Estimated by a model fitted to DFT

| Crystal | Space group | System | Functional | Remark | Result |
|---|---|---|---|---|---|
| β-Si3N4 | - | Zr substituting for Si directly beside Al substituting for Si | ML-predicted HSE06 | - | binding energy (positive if they attract) (Al_Si(0) + Zr_Si(0) → Al_Si–Zr_Si(0)) 0.07 eV |
| 4H-SiC | P63mc | Be_Si substitution paired with a N_i interstitial | ML-estimated HSE06 | shallow levels aren't counted | 0/-1 level, VBM-referenced 1.41 eV |
| silicon | - | one Cl atom in an interstitial position paired with a single Ag atom replacing Si at nearest-neighbour distance | ML-predicted HSE06 | - | energy gain upon Ag_Si(0) + Cl_i(+1) → Ag_Si–Cl_i(+1) 0.87 eV |
| zircon, ZrSiO4 | - | C_i in the +4 charge state | surrogate r2SCAN | - | migration barrier 1.92 eV |
| rutile TiO2 | P42/mnm | P-on-O substitution adjacent to substitutional Al on the Ti site | estimated HSE06 | - | energy gain upon Al_Ti(-1) + P_O(-1) → Al_Ti–P_O(-2) 0.08 eV |
| zinc-blende InP | - | zirconium on the indium site beside gallium in place of one phosphorus atom | ML-estimated HSE06 | shallow levels aren't counted | ε(0/-1) above the valence band maximum 0.8 eV |
| beta-Ga2O3 | C2/m | Al_Ga-Mo_Ga pair | ML-estimated HSE06 | shallow levels aren't counted | transition level above valence band (+3/+2) 1.32 eV |
| bixbyite In2O3 | - | H_i interstitial beside a Mo_In substitution | ML-predicted HSE06 | - | binding energy (positive if they attract) (between neutral defects) -0.28 eV |
| GeO2 | P42/mnm | Nb_Ge–V_Ge complex carrying total charge -3, rutile | ML-predicted r2SCAN | - | migration energy 3.26 eV |
| fluorite CaF2 | - | C on the Ca sublattice and the V_Ca defect on neighbouring sites | ML-HSE06 | shallow levels aren't counted | ε(+1/0) referenced to the valence band edge 1.48 eV |
| cubic Sc2O3 | - | Li at an interstitial site in the first coordination shell of N on the O sublattice | ML-predicted HSE06 | - | stabilization energy of the pair in N_O(+2) + Li_i(+1) → N_O–Li_i(+3) -0.45 eV |
| wurtzite GaN | P63mc | extra N atom between lattice sites paired with substitutional Te on the N site at nearest-neighbour distance | estimated HSE06 | - | pair binding energy for a Fermi level at mid-gap -0.75 eV |
| HfZrO4 | Pc | nearest-neighbor pair of Ti in place of one Hf atom and a P_Zr substitution, an ordered alloy | ML-HSE06 | shallow levels aren't counted | transition level for -4/-5 relative to the VBM 5.42 eV |
| monoclinic ZrO2 | - | Cl_O-Mn_i complex | surrogate HSE06 | shallow levels aren't counted | +1/0 transition level relative to the CBM (downward) 0.97 eV |
| monoclinic HfO2 | P21/c | extra, interstitial H atom beside Fe replacing a Hf atom | estimated HSE06 | shallow levels aren't counted | position of the 0/-1 level above the VBM 2.86 eV |
| tetragonal SrTiO3 | - | nearest-neighbour configuration of Mn substituting for Ti and an empty Sr lattice site | ML-predicted HSE06 | - | binding energy for Mn_Ti(-2) + v_Sr(-2) → Mn_Ti–v_Sr(-4) -0.31 eV |
| α-quartz SiO2 | - | Sn at a Si site beside Se in place of one O atom | ML-estimated HSE06 | - | binding energy for E_F pinned at the valence band's top 2.22 eV |
| α-Ge | - | N interstitial adjacent to interstitial Cl | surrogate HSE06 | - | equilibrium binding energy at mid-gap 1.46 eV |
| zinc-blende GaAs | - | B in place of one Ga atom next to Cl in place of one As atom | ML-HSE06 | - | charge-neutral pair binding energy 0.32 eV |
| cubic diamond (C) | - | single Li interstitial directly beside a single Ge atom replacing C | ML-estimated HSE06 | shallow levels aren't counted | +1/0 level, VBM-referenced 4.19 eV |
| Y3Al5O12 | Ia-3d | interstitial Zr atoms with charge +2, garnet | estimated r2SCAN | - | migration barrier 1.19 eV |
| rhombohedral LaAlO3 | - | In-on-La substitution and the Li-on-Al substitution on neighbouring sites | estimated HSE06 | - | equilibrium binding energy at the valence band's top 0.33 eV |
| wurtzite AlN | - | N on Al's site next to Si on N's site | estimated HSE06 | - | binding energy of the pair in charge state -2 2.92 eV |
| hexagonal La2O3 | P-3m1 | Si_La substitutional defect in the first coordination shell of the Ga-on-La substitution | ML-estimated HSE06 | shallow levels aren't counted | ε(+2/+1) − E_V 0.48 eV |